Machine-learning estimates, not calculations

Crystal	Space group	System	Theory	Remark	Result
hexagonal La2O3	-	Lu on La's site next to Mg on La's site	estimated HSE06	shallow levels aren't counted	ε(+1/-1) above the valence band maximum 0.83 eV
NiSi2	-	Pd_Si bound to a nearest-neighbour Si vacancy, fluorite-type	ML-estimated r2SCAN	-	long-range migration barrier 1.75 eV
crystalline InGaZnO4, with Ga and Zn ordered in rows	-	Si_In-V_Ga complex	surrogate HSE06	-	complex binding energy with E_F at the conduction band's bottom 1.21 eV
α-quartz SiO2	P3221	missing oxygen atom next to a lithium interstitial	surrogate HSE06	-	energy gain upon v_O(0) + Li_i(+1) → v_O–Li_i(+1) -0.11 eV
zinc-blende GaAs	-	Ge on Ga's site next to Ge on Ga's site	ML-predicted HSE06	-	binding energy of the pair in charge state +2 -0.29 eV
HfSiO4	I41/amd	Mg on Hf's site next to W on Si's site	estimated HSE06	-	binding energy (positive if they attract) (Mg_Hf(-2) + W_Si(0) → Mg_Hf–W_Si(-2)) 0.31 eV
wurtzite GaN	-	Nb occupying one Ga site in the first coordination shell of In on the Ga sublattice	estimated HSE06	-	binding energy of the pair in charge state +2 0.09 eV
AlN	P63mc	As interstitial carrying total charge 0, wurtzite	estimated HSE06	-	long-range migration barrier 1.22 eV
monoclinic HfO2	-	Si substituting for Hf next to an extra, interstitial Li atom	ML-estimated HSE06	shallow levels aren't counted	transition level above valence band (+1/0) 4.52 eV
monoclinic ZrO2	-	extra Be atom between lattice sites as a nearest neighbour of I at a site normally held by O	ML-predicted HSE06	-	binding energy (positive if they attract) (I_O(+1) + Be_i(0) → I_O–Be_i(+1)) 0.47 eV
Hf0.5Zr0.5O2 in hafnia's polar orthorhombic form, with Hf and Zr in alternate (001) planes	-	Be_Zr substitution beside an Al_Zr substitution	surrogate HSE06	shallow levels aren't counted	transition level below conduction band (0/-1) 4.34 eV
bixbyite In2O3	-	Se_O substitutional defect paired with Zn occupying one In site at nearest-neighbour distance	ML-predicted HSE06	-	binding energy (Fermi level at the conduction band's bottom) 0.64 eV